Machine-learning estimates, not calculations

formula, symmetry, system, method, remark, result
m-ZrO2, -, Cl on O's site next to Re on Zr's site, ML-predicted HSE06, shallow levels aren't counted, E_C − ε(+2/+1) 1.9 eV
α-quartz SiO2, P3221, complex of Nb on the Si sublattice and Na at an interstitial site at nearest-neighbour separation, estimated HSE06, shallow levels aren't counted, charge transition level (0/-2) below the conduction band minimum 0.4 eV